Rough figures, taken from calculations and perturbed at random

* ferroelectric orthorhombic HfO2, nearest-neighbor Ti_Hf–O_i pair: approximate HSE06 (remark: the host may rearrange around O_i(+2)) E_bind (Ti_Hf^0 + O_i^2+ ⇌ (Ti_Hf-O_i)^2+, > 0 is attractive) 0.72 eV